Machine-learning estimates, not calculations

crystal, functional, W_sep [J m⁻²]
TiRu(110) grown on Ru2Si(100), estimated r²SCAN+rVV10, 4.9